# Surrogate-model predictions (not calculations)

Calculations on Tm2Te4MoCl2 (Pmmn) with ML-r²SCAN+rVV10 yield a distance to the next conduction band of its spin of 0.1 eV.

Calculations on Sc2Co3Si (P63/mmc) with ML-r2SCAN yield a vibrational free energy (100 K) of 38 meV/atom.

Calculations on RaGe4O9 (P-6c2) with ML-r²SCAN shifted to the HSE06 gap yield an onset of direct absorption at 10 per μm of 6.3 eV.

With ML-r²SCAN+U, we obtain for SrYFeVO6 (P1) an estimated gap slope with log volume of 1.8 eV.

With ML-r2SCAN, we obtain for HfCu5Ga6 (Immm) a unscreened plasma energy of free electrons of 5.4 eV.

With ML-r2SCAN, we obtain for BaZnIn (P4/nmm) a lowest plasma frequency of 2.2 eV.

Calculations on BaMg2Bi2(0001) covered by PrBr3(10-10) with ML-r²SCAN+rVV10 yield an interface dipole of 0.0 eV.

Calculations on Ca4NH5 (P-3m1) with ML-r²SCAN+rVV10 shifted to the HSE06 gap yield a direct absorption at 589 nm of 0 per μm.